Properties predicted by machine learning.

ML-r²SCAN+U+rVV10 run on CsCr(NH3)6(ClO4)2Cl2 (space group #148) finished: electron band mass = 15 m₀
ML-r²SCAN+rVV10 run on MgBe2WN4 (space group #121) finished: electron band mass = 0.7 m₀